Surrogate-model predictions

- HfO₂ [Pca2₁], complex formed by Lu replacing Hf and C replacing O: surrogate DFT-HSE06 (remark: shallow levels aren't counted) transition level ε(+/2+) measured from the VBM 3.05 eV